Machine-learning estimates, not calculations

crystal, system, method, "binding energy Eb (Fermi level at the conduction band minimum, positive = bound) [eV]"
4H-SiC, iron-carbon pair (Fe_i–C_i), surrogate HSE06 hybrid DFT, 1.71